ML-r2SCAN+rVV10 predicts that amorphous 57ZnO-39.4SiO2-3.6In2O3 (mol%) (remark: a learned potential made the glass) has a Young's modulus of 82 GPa.